Surrogate-model predictions

I41/amd Sn(110) on P63/mmc Ti3SiC2(0001) by ML-r²SCAN+rVV10 -> interface separation energy 3.39 J m⁻²
film of Ba$_2$Bi$_2$O$_5$(10$\bar{1}$) [P2$_1$/c] on CaP(10$\bar{1}$0) [P$\bar{6}$2m] by ML-r²SCAN+rVV10 -> interface separation energy 1.2 J m⁻²
film of GeSe(100) [Pnma] on Tl$_2$O(0001) [R$\bar{3}$m] by ML-r²SCAN+rVV10 -> interface separation energy 0.4 J m⁻²
Al3Sc(111) on MgO(110) (rock salt structure) by ML-r²SCAN+rVV10 (remark: this method failed a lab check: a work of adhesion's change between two substrates) -> work of interfacial separation per unit area 1.7 J m⁻²
Rh(001)/rock salt-structured TiC(001) stack by ML-r²SCAN+rVV10 (remark: this method has passed no lab check, and failed one on pairs that react) -> work of interfacial separation per unit area 3.8 J m⁻²
Al(111)/scheelite-structured CaMoO$_4$(001) stack by ML-r²SCAN+rVV10 (remark: this method failed a lab check: a work of adhesion's change between two substrates) -> work of interfacial separation per unit area 0.8 J m⁻²
film of SrNbO$_3$(010) [Pnma] on Ag$_2$SO$_4$(011) [Fddd] by ML-r²SCAN+rVV10 (remark: this method failed a lab check: work of separation) -> interface separation energy 1.72 J m⁻²
film of Pd$_7$Se$_2$(001) [P2$_1$/c] on MgAu(110) [Pm$\bar{3}$m] by ML-r²SCAN+rVV10 -> interface separation energy 2.29 J m⁻²
film of Tc(0001) [P6$_3$/mmc] on LaPb$_3$(111) [Pm$\bar{3}$m] by ML-r²SCAN+rVV10 -> interface separation energy 2.51 J m⁻²
film of ErMg(110) [Pm$\bar{3}$m] on CuAl$_2$(101) [I4/mcm] by ML-r²SCAN+rVV10 -> interface separation energy 2.49 J m⁻²
film of TbAs(100) [Fm$\bar{3}$m] on RuAl(100) [Pm$\bar{3}$m] by ML-r²SCAN+rVV10 -> interface separation energy 4.04 J m⁻²
film of BaSnO$_3$(100) [Pm$\bar{3}$m] on InGaSb$_2$(001) [P$\bar{4}$m2] [zincblende (100)] by ML-r²SCAN+rVV10 -> interface separation energy 1.2 J m⁻²
P4/mmm TiAl(001) on Pm-3m ZrIr3(111) by ML-r²SCAN+rVV10 -> interface separation energy 5.42 J m⁻²
film of Ta$_3$B$_2$(110) [P4/mbm] on ZrB$_2$(10$\bar{1}$1) [P6/mmm] by ML-r²SCAN+rVV10 -> interface separation energy 4.92 J m⁻²
Fm-3m Ni(110) on Pnma SrZrO3(001) by ML-r²SCAN+rVV10 (remark: this method failed a lab check: work of separation) -> interface separation energy 2 J m⁻²
film of MnIr(110) [P4/mmm] on La$_3$TaO$_7$(001) [Cmcm] by ML-r²SCAN+rVV10 (remark: this method failed a lab check: work of separation) -> interface separation energy 1.82 J m⁻²